Approximate values: calculated results with some random noise added.

Estimated CBM of MgS<sub>0.1875</sub>Se<sub>0.8125</sub> relative to InP for InP/MgS0.1875Se0.8125 on InP(110) (remark: this method failed a lab check: barrier for electrons) (approximate HSE06+SOC): about 0.92 eV.
In the case of GaN/In0.1875Al0.1875Ga0.625N on GaN(0001), the CBM of In<sub>0.1875</sub>Al<sub>0.1875</sub>Ga<sub>0.625</sub>N relative to GaN from approximate HSE06+SOC is about -0.07 eV.
For a system consisting of Si0.875Ge0.03125Sn0.09375/Si0.375Ge0.625 on Si(110), the approximate HSE06+SOC CBM of Si<sub>0.375</sub>Ge<sub>0.625</sub> relative to Si<sub>0.875</sub>Ge<sub>0.03125</sub>Sn<sub>0.09375</sub> is about 0.4 eV.
For In<sub>0.5</sub>Al<sub>0.5</sub>As<sub>0.9375</sub>P<sub>0.0625</sub>/InAs<sub>0.3125</sub>P<sub>0.6875</sub> grown on InP(001), the CBM of InAs<sub>0.3125</sub>P<sub>0.6875</sub> relative to In<sub>0.5</sub>Al<sub>0.5</sub>As<sub>0.9375</sub>P<sub>0.0625</sub> at the approximate HSE06+SOC level of theory is about -0.3 eV.
We consider GaSb/InAs<sub>0.625</sub>Sb<sub>0.375</sub> grown on InAs(001) (remark: a layer has next to no gap), for which the approximate HSE06+SOC CBM of InAs<sub>0.625</sub>Sb<sub>0.375</sub> relative to GaSb is about -0.74 eV.
